| Formula | Symmetry | Case | Functional | Remark | Result |
|---|---|---|---|---|---|
| P21/c Pd7Se2(001) on P4/nmm WO3(001) | - | - | ML-r²SCAN+rVV10 with HSE06 band edges | this method failed a lab check | n-type barrier height -0.46 eV |
| AlBa₃Ce₂FO₁₄Si₃ | No. 2 | (101) facet | ML-r2SCAN | - | VBM depth below vacuum 5.91 eV |
| C2/c BiO2(100) on P4/nmm Ba2OTe(001) | - | - | ML-r²SCAN+rVV10 with HSE06 band edges | - | valence band offset Ev(BiO₂) − Ev(Ba₂OTe) -1.65 eV |
| Ga₃NiY₂ | No. 11 | - | ML-PBEsol | - | E_form -0.67 eV atom⁻¹ |
| InS₄Ta | No. 112 | point defect Sᵢ | ML-HSE06 | further charges may be stable | (+1/0) level relative to the valence band maximum 0.45 eV |
| Ta4C3In | Pm-3m | - | ML-r2SCAN | - | intraband plasma frequency 5.31 eV |
| B₂CdDy₃FH₈I₄O₂ | No. 143 | - | ML-r²SCAN+rVV10 | - | E_form -1.43 eV atom⁻¹ |
| TiAl(101) in contact with VN(001) | - | - | ML-r²SCAN+rVV10 | this method failed a lab check | interface separation energy 2.41 J/m^2 |
| CaSiTeO6 | P312 | (11-20) surface, from the bulk band edges | ML-HSE06 | - | VBM depth below vacuum 9.14 eV |
| HfO₂ | No. 61 | point defect Nb_Hf | ML-r²SCAN with HSE06 band edges | further charges may be stable | (0/-1) level relative to the valence band maximum 4.34 eV |
| SrO(100)/GaAs(110) junction | - | - | ML-r²SCAN+rVV10 | this method failed a lab check | work of separation per unit area 0.45 J/m^2 |
| Pmn21 Cu2MgSiS4(010) on Fm-3m LiI(100) | - | - | ML-r²SCAN+rVV10 | this method failed a lab check | work of separation per unit area 0.30 J/m^2 |
| As₉Ga₂K₃Sr₈ | No. 162 | - | ML-r2SCAN | - | modulus of rigidity 20.5 GPa |
| O₉TiV₃ | No. 189 | - | ML-r²SCAN+U | - | E_form -2.55 eV atom⁻¹ |
| P63/m Ba4Ta2O9(0001) on P63/mmc WS2(0001) | - | - | ML-r²SCAN+rVV10 with HSE06 band edges | - | valence band offset Ev(Ba₄Ta₂O₉) − Ev(WS₂) 0.41 eV |
| In0.125Ga0.875As0.8125P0.1875/In0.25Al0.75As0.75Sb0.25 on Si(001) | - | - | ML-HSE06+SOC | this method failed a lab check | conduction band offset Ec(In₀.₂₅Al₀.₇₅As₀.₇₅Sb₀.₂₅) − Ec(In₀.₁₂₅Ga₀.₈₇₅As₀.₈₁₂₅P₀.₁₈₇₅) -0.11 eV |